These calculated values have been blurred a little, so none is exact

Compound; Space group; System; Functional; Association energy for H_i¹⁺ + O_i¹⁺ -> (H_i–O_i)²⁺ (energy released on pairing) [eV]
polar orthorhombic HfO2; Pca2_1, #29; oxygen self-interstitial neighboring hydrogen in an interstitial position; approximate HSE06 hybrid DFT; -0.23